Rough figures, taken from calculations and perturbed at random.

The table lists the approximate r2SCAN meta-GGA E(solute at interface) − E(solute in bulk AlN) for substitutional As on the N site at the AlN/GaN(0001) interface (0.71 x 10^14 cm^-2) as -1.5 eV.
When the junction between β-Ga$_{1.75}$Al$_{0.25}$O$_3$ and β-Al$_{0.75}$In$_{0.5}$Ga$_{0.75}$O$_3$ on a (001) β-Ga$_2$O$_3$ substrate (remark: this method failed a lab check: barrier for holes) is treated with approximate dielectric-dependent hybrid + spin-orbit coupling, the valence band lineup (β-Al$_{0.25}$Ga$_{1.75}$O$_3$ measured from β-Al$_{0.75}$In$_{0.5}$Ga$_{0.75}$O$_3$) is 0.2 eV.
Entry for a Lu/amorphous ZrO$_2$ stack (remark: a learned potential made the glass): approximate r2SCAN meta-GGA work of adhesion W$_{ad}$ for rigid separation = about 5.0 J/m^2.
Approximate HSE06 hybrid DFT predicts the E$_b$ (isolated defects minus complex) for neutral pair from neutral constituents for a pair made of a vacancy on the F sublattice and an Y substitutional on Ca in fluorite calcium fluoride to be about 1.07 eV.
Checked the approximate r2SCAN+rVV10 with HSE06 band edges conduction band lineup (WTe$_2$ measured from WSTe) for the 2D heterostructure WTe$_2$/WSTe and got about -0.3 eV.
